| formula | symmetry | method | remark | predicted lowest direct energy gap with spin–orbit effects [eV] |
|---|---|---|---|---|
| Ca7 O19 W4 | I41/acd | ML-HSE | - | 4.0 |
| As2 Ca2 Ir1 O13 Sr3 | P-1 | ML-HSE | - | 2.0 |
| Re1 S35 W18 | P3m1 | ML-GW (G₀W₀@r2SCAN) | - | 1.2 |
| Ca1 O6 Sr2 W1 | R-3 | ML-HSE | - | 4.6 |
| Ag1 Cl6 K1 Pb2 | R3 | ML-r2SCAN+rVV10 | - | 2.6 |
| As1 Ga1 Li2 Se4 | I-4 | ML-r2SCAN+rVV10 | - | 1.9 |
| K2ZnZrSeS3 | Cm | ML-GW (G₀W₀@r2SCAN) | - | 2.2 |
| Cs3 Mo1 S3 | C2/m | ML-HSE | - | 1.6 |
| Ba1 Ge1 O8 V2 | C2/m | ML-GW (G₀W₀@r2SCAN) | - | 5.8 |
| Se5 Th2 | Pbcn | ML-HSE | - | 1.3 |
| CdZnSe2 | Cm | ML-HSE | - | 1.7 |
| F4 N1 O1 | C2 | ML-r2SCAN+rVV10 | - | 2.7 |
| Zr2Ir2GeTe | P-4m2 | ML-r²SCAN | - | 1.1 |
| Li1 Mg1 P1 S1 Zn1 | R-3m | ML-HSE | - | 2.5 |
| Ba5 Cd2 O31 Te3 W6 | C2/c | ML-HSE | - | 4.7 |
| Na2 Pt1 Se2 | Cmc21 | ML-r²SCAN | - | 1.5 |
| Cu1 La1 Se3 Sr1 | Cmcm | ML-r2SCAN+rVV10 | - | 1.6 |
| Ir2 La5 Mo3 O25 | C2/c | ML-HSE | - | 1.7 |
| La3 Mg1 S14 Si2 Y3 | P3 | ML-r²SCAN | - | 2.7 |
| Na3 Nb1 S4 | I-43m | ML-r2SCAN+rVV10 | - | 2.0 |
| Hg1 Mo1 Se4 | C2/c | ML-HSE | - | 1.1 |
| MgIn2GeAs4 | I-42m | ML-HSE | - | 0.9 |
| Er1 H2 K3 O10 Si3 | P-1 | ML-HSE | 4f levels left out | 6.5 |
| Al1 Bi1 Se3 | R3m | ML-r2SCAN+rVV10 | - | 0.8 |
| Ac2 Cd1 O6 Os1 Pt2 | P-4 | ML-HSE | - | 1.2 |
| Be1 Nb2 Ru1 Sn2 | I-42d | ML-HSE | - | 0.9 |
| F6 Mg1 Na1 Tl1 | P21 | ML-HSE | - | 5.4 |
| As1 O12 P2 S1 Sc1 | Cc | ML-r²SCAN | - | 4.4 |
| Ba1 Cu2 O4 | I41/a | ML-r²SCAN | - | 1.0 |
| Al7 Na3 Te12 | P21 | ML-HSE | - | 2.4 |
| As4 K4 Pd2 S19 Ta2 | P-1 | ML-r2SCAN+rVV10 | - | 1.6 |
| Ga1 Nb1 O4 | Cm | ML-HSE | - | 5.0 |